Machine-learning estimates, not calculations

ML-estimated hybrid DFT (HSE06) gives a complex of C-site F and C-site Cl in 4H-SiC an E_b ((Cl_{C}–F_{C})^•• formed from Cl_{C}^• + F_{C}^•, > 0 is attractive) of 1.2 eV.
ML-predicted hybrid DFT (HSE06) gives a complex of antisite Se on the W sublattice and W-site Cd in 2H-WSe2 (space group P63/mmc) (remark: shallow levels aren't counted) a trap level E_t − E_v (0/-1) of 0.46 eV.
estimated DFT (r2SCAN) predicts that Al migration by the interstitial mechanism in Si (space group Fd-3m) (diamond-cubic, charge 0) has a migration barrier of 1.37 eV.
surrogate hybrid DFT (HSE06) predicts that a complex of Zn-site Mg and Zn-site Ga in wurtzite ZnO (space group P63mc) has an E_b ((Ga_{Zn}–Mg_{Zn})^• formed from Ga_{Zn}^• + Mg_{Zn}^×, > 0 is attractive) of -0.02 eV.